Surrogate-model predictions

With ML-predicted r2SCAN+rVV10, we obtain for cubic YMg (100) on a tetragonal AgInSe₂ (103) substrate (remark: this method failed a lab check: work of separation) a work of separation of 2.99 J/m^2.
With ML-predicted r2SCAN+rVV10, we obtain for orthorhombic CaAg (010) on an orthorhombic K₂S₃ (110) substrate (remark: this method failed a lab check: work of separation) a work of separation of 1.07 J/m^2.
Calculations on orthorhombic Co₂Si (100) on a monoclinic HfZrO₄ (001) [ferroelectric hafnia (100)] substrate with ML-predicted r2SCAN+rVV10 (remark: this method failed a lab check: work of separation) yield a work of separation of 2.12 J/m^2.
With ML-predicted r2SCAN+rVV10, we obtain for hexagonal Cd (0001) on a trigonal Mg₄Nb₂O₉ (0001) substrate (remark: this method failed a lab check: work of separation) a work of separation of 0.56 J/m^2.
Calculations on Pm-3m SmRh(111) on Fm-3m Rb2O(111) with ML-predicted r2SCAN+rVV10 (remark: this method failed a lab check: work of separation) yield a work of separation of 1.52 J/m^2.
With ML-predicted r2SCAN+rVV10, we obtain for orthorhombic Pd₃Te₂ (110) on an orthorhombic Cs₂S₃ (110) substrate (remark: this method failed a lab check: work of separation) a work of separation of 0.59 J/m^2.
With ML-predicted r2SCAN+rVV10, we obtain for TiSi-terminated Mn5Si3-structured Ti₅Si₃ (101̄1) covered by K (110) (remark: this method has passed no lab check, and failed one on pairs that react) a work of separation of 0.94 J/m^2.
Calculations on cubic Ge (110) on a hexagonal ZnO (101̄0) substrate with ML-predicted r2SCAN+rVV10 yield a work of separation of 1.22 J/m^2.
With ML-predicted r2SCAN+rVV10, we obtain for orthorhombic PtSi (011) on an orthorhombic InGaN₂ (010) [wurtzite (10-10)] substrate (remark: this method failed a lab check: work of separation) a work of separation of 3.44 J/m^2.
With ML-predicted r2SCAN+rVV10, we obtain for orthorhombic ZrSi₂ (001) on a hexagonal HfB₂ (101̄1) substrate a work of separation of 3.12 J/m^2.
Calculations on cubic LiTl (110) on a rhombohedral PdCoO₂ (011̄2) substrate with ML-predicted r2SCAN+rVV10 yield a work of separation of 1.98 J/m^2.
With ML-predicted r2SCAN+rVV10, we obtain for tetragonal AgYTe₂ (101) on a rhombohedral GaGeTe (0001) substrate a work of separation of 0.23 J/m^2.
With ML-predicted r2SCAN+rVV10, we obtain for orthorhombic perovskite-structured NaTaO₃ (001) covered by Au (001) (remark: this method failed a lab check: a work of adhesion's change between two substrates) a work of separation of 0.67 J/m^2.
Calculations on I41/amd Mo2N(101) on R3m KNO3(11-20) with ML-predicted r2SCAN+rVV10 (remark: this method failed a lab check: work of separation) yield a work of separation of 1.25 J/m^2.
Calculations on hexagonal Ru (0001) on a cubic GaAs (100) substrate with ML-predicted r2SCAN+rVV10 (remark: this method failed a lab check: work of separation) yield a work of separation of 3.21 J/m^2.
Calculations on monoclinic Cu₆Sn₅ (100) on a cubic LiAlSi (110) substrate with ML-predicted r2SCAN+rVV10 (remark: this method failed a lab check: work of separation) yield a work of separation of 1.42 J/m^2.
With ML-predicted r2SCAN+rVV10, we obtain for rhombohedral MoS₂ (0001) on a tetragonal PbF₄ (001) substrate a work of separation of 0.29 J/m^2.
Calculations on cubic SrTl (100) on an orthorhombic ScGe₂ (021) substrate with ML-predicted r2SCAN+rVV10 yield a work of separation of 1.92 J/m^2.
Calculations on cubic Pd (100) on a tetragonal Zr₃Te (100) substrate with ML-predicted r2SCAN+rVV10 yield a work of separation of 4.15 J/m^2.
Calculations on rock salt-structured KBr (001) covered by Hf (0001) with ML-predicted r2SCAN+rVV10 (remark: this method failed a lab check: a work of adhesion's change between two substrates) yield a work of separation of 0.51 J/m^2.
Calculations on rhombohedral Ni₃C (011̄2) on a hexagonal C (0001) substrate with ML-predicted r2SCAN+rVV10 yield a work of separation of 1.08 J/m^2.
Calculations on tetragonal MoO₂ (101) on a cubic KCl (110) substrate with ML-predicted r2SCAN+rVV10 (remark: this method failed a lab check: work of separation) yield a work of separation of 0.74 J/m^2.
Calculations on hexagonal YSi₂ (112̄0) on a hexagonal Be (0001) substrate with ML-predicted r2SCAN+rVV10 yield a work of separation of 1.87 J/m^2.
Calculations on trigonal SiTe₂ (0001) on a cubic V (111) substrate with ML-predicted r2SCAN+rVV10 yield a work of separation of 3.63 J/m^2.
With ML-predicted r2SCAN+rVV10, we obtain for Pm-3m ThTe(111) on Fm-3m Na2S(111) (remark: this method failed a lab check: work of separation) a work of separation of 0.56 J/m^2.
Calculations on P-4m2 AlInP2(112) [zincblende (110)] on P213 ZrOS(110) with ML-predicted r2SCAN+rVV10 yield a work of separation of 1.52 J/m^2.
Calculations on Ir(111) on MoO2(100) (tugarinovite structure) with ML-predicted r2SCAN+rVV10 (remark: this method has passed no lab check, and failed one on pairs that react) yield a work of separation of 1.83 J/m^2.
With ML-predicted r2SCAN+rVV10, we obtain for orthorhombic BiTi₈O₇ (010) on a cubic Pb (111) substrate a work of separation of 1.05 J/m^2.
Calculations on cubic Ta (111) on a TiO₂ (101) (P4₂/mnm) substrate with ML-predicted r2SCAN+rVV10 (remark: this method failed a lab check: work of separation) yield a work of separation of 2.84 J/m^2.
With ML-predicted r2SCAN+rVV10, we obtain for tetragonal ZnSnSb₂ (110) on an orthorhombic GdAlO₃ (100) substrate a work of separation of 0.56 J/m^2.
Calculations on Cu3Au(111) on BaO(110) (rock salt structure) with ML-predicted r2SCAN+rVV10 (remark: this method failed a lab check: a work of adhesion's change between two substrates) yield a work of separation of 1.13 J/m^2.
With ML-predicted r2SCAN+rVV10, we obtain for tetragonal MoSi₂ (110) on a trigonal ZrSe₂ (0001) substrate (remark: this method failed a lab check: work of separation) a work of separation of 0.83 J/m^2.